Estimates for ideal, clean interfaces

Calculations on P63/mmc CuScO2(11-20) on Pnnm FeP2(101) with ML-r2SCAN+rVV10 yield a work of separation of 1.29 J/m².
With ML-r2SCAN+rVV10, we obtain for the C54-type titanium disilicide (010)–Cu3Au(111) interface (remark: this method has passed no lab check, and failed one on pairs that react) a work of separation of 3.02 J/m².
Calculations on HoTl(100) on cubic zinc sulfide (110) with ML-r2SCAN+rVV10 (remark: this method failed a lab check: work of separation) yield a work of separation of 1.88 J/m².
With ML-r2SCAN+rVV10, we obtain for molybdenum phosphide (10-11) on YbHg(110) a work of separation of 2.69 J/m².
With ML-r2SCAN+rVV10, we obtain for palladium silicide (0001) on nickel fluoride (110) (remark: this method failed a lab check: work of separation) a work of separation of 0.89 J/m².
With ML-r2SCAN+rVV10, we obtain for copper disulfide (100) on nickel subsulfide (10-11) a work of separation of 1.34 J/m².
With ML-r2SCAN+rVV10, we obtain for Ti3InN(110) on silver indium selenide (110) (remark: this method failed a lab check: work of separation) a work of separation of 2.84 J/m².
Calculations on lead(100) on scandium niobate (110) with ML-r2SCAN+rVV10 (remark: this method failed a lab check: work of separation) yield a work of separation of 0.37 J/m².
Calculations on Pm-3m HoTl(111) on Pbcm TlF(001) with ML-r2SCAN+rVV10 (remark: this method failed a lab check: work of separation) yield a work of separation of 1.72 J/m².
With ML-r2SCAN+rVV10, we obtain for holmium(0001) on niobium diboride (0001) a work of separation of 4.48 J/m².
With ML-r2SCAN+rVV10, we obtain for strontium titanate (100) on antimony triiodide (01-12) a work of separation of 0.44 J/m².
With ML-r2SCAN+rVV10, we obtain for Nb3S4(10-10) on Pt2Ge3(100) a work of separation of 1.9 J/m².
Calculations on Pbcn BiVO4(001) on R-3 CaPtF6(01-12) with ML-r2SCAN+rVV10 yield a work of separation of 0.73 J/m².
Calculations on KPrTe2(10-14) on sodium fluoride (100) with ML-r2SCAN+rVV10 yield a work of separation of 0.33 J/m².
Calculations on R-3m HgIn(01-12) on R-3m KPrO2(10-14) with ML-r2SCAN+rVV10 (remark: this method failed a lab check: work of separation) yield a work of separation of 0.65 J/m².
Calculations on I4/mmm Sr4P2O(001) on R-3m Ba2PCl(10-14) with ML-r2SCAN+rVV10 yield a work of separation of 1.01 J/m².
Calculations on diyttrium carbide (10-14) on titanium dioxide (100) [P4_2/mnm] with ML-r2SCAN+rVV10 (remark: this method failed a lab check: work of separation) yield a work of separation of 1.88 J/m².
With ML-r2SCAN+rVV10, we obtain for Co2AlSi2(0001) on molybdenum diselenide (0001) (remark: this method failed a lab check: work of separation) a work of separation of 0.38 J/m².
With ML-r2SCAN+rVV10, we obtain for InGaP2(001) [zincblende (100)] on lithium bromide (110) a work of separation of 0.38 J/m².
Calculations on tantalum diboride (10-11) on TbHg(110) with ML-r2SCAN+rVV10 yield a work of separation of 2.51 J/m².
Calculations on nickel diantimonide (010) on Nb3Te(110) with ML-r2SCAN+rVV10 yield a work of separation of 2.97 J/m².
With ML-r2SCAN+rVV10, we obtain for the cadmium fluoride (111)–bismuth(0001) interface (remark: this method failed a lab check: a work of adhesion's change between two substrates) a work of separation of 0.41 J/m².
Calculations on nickel diantimonide (101) on AuZn(100) with ML-r2SCAN+rVV10 yield a work of separation of 1.88 J/m².
Calculations on silver(111) on sodium antimonide (10-10) with ML-r2SCAN+rVV10 (remark: this method failed a lab check: work of separation) yield a work of separation of 0.71 J/m².